Provenance: each value below was estimated by a machine-learned model emulating the named method, and none was calculated or measured. Some random noise has been added.

The binding energy E_b (> 0 is attractive) for neutral defects obtained with surrogate DFT-HSE06 for a vacancy of Ca next to interstitial S in CaF2 (Fm-3m) is 6.1 eV.
In surrogate r2SCAN+rVV10, the work of adhesion (energy per area to part the interface into relaxed surfaces, leaving the impurity where the energy is lower) associated with baddeleyite-type HfO$_{2}$ ($\bar{1}$11) covered first with 3.4 atoms/nm² of O and then with Cu (111) (remark: this method failed a lab check: a work of adhesion's change between two substrates) is 1.7 J/m².
System: Ni on Ga's site next to Y on Ga's site in β-Ga2O3 (C2/m); functional: surrogate DFT-HSE06; binding energy (positive if they attract) (between neutral defects): about 0.21 eV.
According to surrogate DFT-HSE06, the association energy for neutral defects (> 0 is attractive) for a H_Ge-Be_Si pair in zincblende Si₀.₅Ge₀.₅ (No. 216, modeled as an ordered alloy) equals 1.3 eV.
System: a defect pair of an O monovacancy and a Se atom occupying an O lattice site in monoclinic ZrO2 (P2_1/c); functional: surrogate DFT-HSE06; E_bind (> 0 is attractive) for neutral pair from neutral constituents: 0.67 eV.
Evaluating the E<sub>bind</sub> (positive if bound) for neutral pair from neutral constituents for the vacancy–sulfur complex (V<sub>Ga</sub>–S<sub>i</sub>) in CuAu-I ordered In<sub>0.5</sub>Ga<sub>0.5</sub>As (ordered alloy) with surrogate DFT-HSE06 gives about 1.6 eV.
Within the surrogate DFT-r2SCAN approximation, the relaxed separation work (lower of the values for leaving the impurity on the film or on the substrate) for Ir (111) in contact with Pt-ended PtCoO$_{2}$ (0001) across an interface containing Cl at 0.86 monolayer coverage (remark: not checked against measurements) takes the value 0.9 J/m².
The short answer is that the surrogate DFT-r2SCAN bulk-to-interface transfer energy (dopant energy at the best interface site minus that in the semiconductor) for the NbIr/Si (110) heterointerface hosting the Nb_i defect (remark: an idealized interface) is -1.90 eV.
For reference, the surrogate DFT-HSE06 pairing energy (neutral defects, positive means attraction) for a vacancy of O next to interstitial Co in Cu2O (Pn-3m) is 0.9 eV.
